Calculated results with some random noise added

At the approximate HSE level, the Sc_Hf-Ta_Hf associate in ordered Hf0.5Zr0.5O2 (Pc) (ordered alloy structure) (remark: some electrons of Sc_Hf–Ta_Hf(-4) may be the host's own; some electrons of Sc_Hf–Ta_Hf(-5) may be the host's own) shows a (5-/4-) charge transition level above the VBM of 6.05 eV.